P-3m1 MgO2H2(0001) on P63/mmc BaNiO3(10-10) was studied in ML-r²SCAN+rVV10 with HSE06 band edges, where its conduction band offset (MgO2H2 relative to BaNiO3) equals 2.83 eV.